Machine-learning estimates, not calculations

TiSi(001)/LaSeF(10-12) junction by ML-estimated r2SCAN+rVV10 (remark: this method failed a lab check: work of separation) -> work of separation per unit area 1.1 J m-2
Ru<sub>5</sub>Si<sub>3</sub>(110)/Ni(111) junction by ML-estimated r2SCAN+rVV10 -> work of separation per unit area 4.1 J m-2
NdS(100)/TiGa<sub>3</sub>(001) junction by ML-estimated r2SCAN+rVV10 -> work of separation per unit area 1.5 J m-2
Nb<sub>3</sub>Au(111)/LaGa<sub>2</sub>(0001) junction by ML-estimated r2SCAN+rVV10 -> work of separation per unit area 3.9 J m-2
Ni<sub>2</sub>Ge(101)/SnO<sub>2</sub>(110) junction by ML-estimated r2SCAN+rVV10 (remark: this method failed a lab check: work of separation) -> work of separation per unit area 1.5 J m-2
Hf<sub>3</sub>Ge<sub>2</sub>(100)/Ca<sub>2</sub>Ta<sub>2</sub>O<sub>7</sub>(100) junction by ML-estimated r2SCAN+rVV10 (remark: this method failed a lab check: work of separation) -> work of separation per unit area 1.9 J m-2
TiSi(001)/TmTl(100) junction by ML-estimated r2SCAN+rVV10 -> work of separation per unit area 2.7 J m-2
tetragonal MoO<sub>2</sub>(101)/Cd(10-11) junction by ML-estimated r2SCAN+rVV10 -> work of separation per unit area 1.1 J m-2
WB(001)/CoB(001) junction by ML-estimated r2SCAN+rVV10 -> work of separation per unit area 4.7 J m-2
CrBr<sub>3</sub>(0001)/K<sub>3</sub>Sb(0001) junction by ML-estimated r2SCAN+rVV10 -> work of separation per unit area 0.4 J m-2
ScB<sub>12</sub>(100)/Cu(111) junction by ML-estimated r2SCAN+rVV10 -> work of separation per unit area 2.9 J m-2
P63/mcm Zr5Al3C(10-10) on F-43m AlAs(110) by ML-estimated r2SCAN+rVV10 (remark: this method failed a lab check: work of separation) -> work of separation per unit area 1.9 J m-2